Surrogate-model predictions for known or invented materials (not calculations).

According to ML-r2SCAN+rVV10, Bi2 Mn2 O3 S2 [I$\bar{4}$m2] has a lead of parallel spins over the best other order of -192 meV per magnetic atom. At the ML-r2SCAN+U level, La4Ti2ReO12 [R-3] shows a lead of parallel spins over the best other order of -14 meV per magnetic atom.